Surrogate-model predictions

At the ML-HSE06 hybrid DFT level, O on C's site next to interstitial K in 3C-SiC (F-43m) shows a complex binding energy (O_C²⁺ + K_i¹⁺ -> (O_C–K_i)³⁺, positive means attraction) of -0.9 eV.